Crystal; Method; Remark; Separation work [J m-2]
ThOTe(001) on a LaSF(101) substrate, lattice match 3; ML-r2SCAN+rVV10; this method failed a lab check; 0.52